# Surrogate-model predictions for materials that may not exist

[ML-r2SCAN, quasi-harmonic to first order] ordered Ca₅La₉Mg₁₀.₅Zn₁.₅Sc (P2₁/m): mean linear thermal expansion coefficient at 300 K from r2SCAN = 15 ppm/K
[ML-r2SCAN and r2SCAN+rVV10] SrZn2P2 (P-3m1): ε_s = 16
[ML-r2SCAN+rVV10] Ag₂MgSnTe₄ (I4̄2m): average linear thermal expansion coefficient at 300 K = 5 ppm/K
[ML-r²SCAN] Ca₃Ag₂Zn (P4/mmm), (001) surface plane: E_vac − E_F = 3.5 eV
[ML-r²SCAN] Ca₂Co₉Si₃Ge₃ (Pmc2₁), (011) surface plane: adsorption energy E_ads of F at the r2SCAN level = -2.0 eV
[ML-r2SCAN+rVV10] TiTe₅ (Cmcm), neutral tellurium vacancy, tellurium-rich environment: defect formation enthalpy ΔH_f = 0.8 eV
[ML-r²SCAN] crystalline HfAlC2 on amorphous HfSiO4 (remark: a learned potential made the glass; this method failed a lab check): effective workfunction Φ_eff = 4.0 eV
[ML-r2SCAN+rVV10] Tl₂VAgPtSe₆ (Cm), neutral silver vacancy, silver-rich environment: defect formation enthalpy ΔH_f = 0.8 eV
[ML-r2SCAN+rVV10 with HSE06 band edges] Co₂MnAl(111) on ZnSe₂(100) (remark: this method failed a lab check): electron Schottky barrier = 1.3 eV
[ML-r2SCAN+rVV10] AgMg(110) on top of TiO₂(110) (rutile structure) (remark: this method failed a lab check): ideal work of separation = 1.7 J/m^2
[an ML model of the study of adsorption in HSE06 (starting from r2SCAN's structures)] Hf₂Ni₂GaBi (I4̄2d), (101) surface plane: energy of adsorption of OH from the Heyd–Scuseria–Ernzerhof (HSE06) functional = -2.0 eV
[ML-r²SCAN] BC₂As (I4̄2d), (110) surface plane: E_vac − E_VBM = 5.5 eV
[ML-r2SCAN+rVV10] C₁₆H₁₆Fe₄O (P1̄): conduction-band effective mass = 13 m_0
[ML-r²SCAN] Li₂Bi₄Te (R3̄m), neutral bismuth vacancy, bismuth-rich environment: defect formation enthalpy ΔH_f = 0.8 eV
[ML-HSE06+SOC] Al₀.₆₈₇₅Ga₀.₃₁₂₅As₀.₄₃₇₅P₀.₁₈₇₅Sb₀.₃₇₅–GaAsP (P fraction 0.5625) heterointerface, coherently strained to (110)-oriented Bi (remark: this method failed a lab check): conduction band offset E_c(GaAs₀.₄₃₇₅P₀.₅₆₂₅) − E_c(Al₀.₆₈₇₅Ga₀.₃₁₂₅As₀.₄₃₇₅P₀.₁₈₇₅Sb₀.₃₇₅) = -0.6 eV
[ML-r²SCAN] LiZr₂N₃ (Immm), neutral nitrogen vacancy, nitrogen-rich environment: defect formation enthalpy ΔH_f = 2.9 eV
[ML-r2SCAN+rVV10] Sr₃Li₂AgTe₃I₃ (P2₁/c): conduction-band effective mass = 0.6 m_0
[ML-r²SCAN] amorphous Al76B16Ti8 oxide (remark: a learned potential made the glass): ε_s = 9
[ML-r²SCAN] Sr₂Co₄Ge₃Sb (P2/m): shear modulus = 46 GPa
[ML-r2SCAN+rVV10] N₉H₁₄CuF₃O₃S (P1̄): bulk modulus B_0 = 25 GPa
[ML-HSE06+SOC] Al0.875Ga0.125P0.5625Sb0.4375/Ge on Sn0.6875Ge0.3125(001) (remark: this method failed a lab check): valence band offset E_v(Al₀.₈₇₅Ga₀.₁₂₅P₀.₅₆₂₅Sb₀.₄₃₇₅) − E_v(Ge) = -0.7 eV
[ML-r²SCAN] Mg₂Zn₂Al (C2/c): bulk modulus B_0 = 63 GPa
[ML-r2SCAN, quasi-harmonic to first order] Ge₃ZrO₈ (I4̄2m): mean linear thermal expansion coefficient at 300 K from r2SCAN = 4 ppm/K
[ML-r2SCAN+U+rVV10] FeCu3BO6 (Cc): estimated band gap = 1.1 eV
[ML-r2SCAN+rVV10] I4/mcm Ta2Ni(110) on Fm-3m K2Te(110), fit 2 (remark: this method failed a lab check): ideal work of separation = 1.3 J/m^2
[ML-r2SCAN+rVV10 with HSE06 band edges] monolayer antimonene on AuAl2(111) (remark: this method failed a lab check): electron Schottky barrier = 0.7 eV
[ML-r2SCAN with hybrid band edges] amorphous Sc2O3 on InAs (remark: a learned potential made the glass; this method failed a lab check): conduction band offset E_c(Sc₂O₃) − E_c(InAs) = 3.3 eV
[ML-r2SCAN+rVV10 with HSE06 band edges] Ni(001) on LiCl(110) (rock salt structure): electron Schottky barrier = 3.5 eV
[ML-r2SCAN+rVV10] Cmcm Gd3NbO7(111) on R-3m GaGeTe(0001) (remark: this method failed a lab check): ideal work of separation = 0.4 J/m^2
[ML-r²SCAN] Ag (P6₃/mmc), (101̄2) surface plane: E_vac − E_F = 4.2 eV
[ML-r2SCAN+rVV10 with HSE06 band edges] Mg₂GaAlTe₅ (Cmc2₁), lanthanum-for-magnesium substitution, in the growth environment that most promotes this defect (remark: further charges may be stable): defect formation energy at mid-gap = 1.0 eV
[ML-r²SCAN] Hf₃O₄ (C2/c), neutral hafnium vacancy, hafnium-rich environment: defect formation enthalpy ΔH_f = 1.5 eV